ML estimates (not simulated directly).

Calculations on BaSr<sub>3</sub>La<sub>6</sub>Ir<sub>8</sub>Pt<sub>2</sub> in P-31c with ML-DFT-r2SCAN yield an interband ε2 (2 eV) of 16.7.

Calculations on Ca<sub>2</sub>Ni<sub>4</sub>ZnGa<sub>3</sub> in P-4m2 with ML-DFT-r2SCAN yield a cohesive energy of 3.70 eV/atom.

Calculations on Hf<sub>2</sub>Mg<sub>2</sub>ZnGa<sub>2</sub>PRh<sub>4</sub> in R-3m with ML-DFT-r2SCAN yield a density of 9.07 g/cm³.

Calculations on Ba<sub>4</sub>Li<sub>2</sub>Al<sub>7</sub>O<sub>15</sub> in Cmmm with ML-DFT-r2SCAN yield an elastic constant (C66) of 51.1 GPa.

With ML-DFT-r2SCAN, we obtain for Li2V7Ni6Ag12Pd2 in Cm a sunlight absorbed by an opaque piece of 36.8 %.

With ML-r2SCAN+rVV10, we obtain for a GaP (110)/HfSiO<sub>4</sub> (100) junction an interface dipole of 0.34 eV.

Calculations on oxygen incorporated on the fluorine sublattice in palladium tetrafluoride (PdF<sub>4</sub>) in Fdd2 with ML-DD-RSH-CAM (remark: further charges may be stable) yield a transition level below conduction band (0/-1) of 0.68 eV.

With ML-r2SCAN+rVV10, we obtain for Sc2BiAs in R-3m a mean sound speed of 2.91 km/s.

Calculations on Sc<sub>2</sub>RhPt<sub>9</sub> in P4/mmm with ML-DFT-r2SCAN yield a states at Fermi level of 0.90 per eV per atom.

With ML-r2SCAN shifted to the HSE06 gap, we obtain for C<sub>3</sub>H<sub>2</sub>K<sub>2</sub>O<sub>5</sub> in P2<sub>1</sub>/c a direct absorption at 589 nm of 0.0 per μm.

Calculations on ZnBe<sub>3</sub> in R3m with ML-DFT-r2SCAN yield a states at Fermi level of 0.138 per eV per atom.

Calculations on Zr<sub>2</sub>MoC in Fm-3m with ML-DFT-r2SCAN yield a mean interband ε2 from 800 to 2500 nm of 37.5.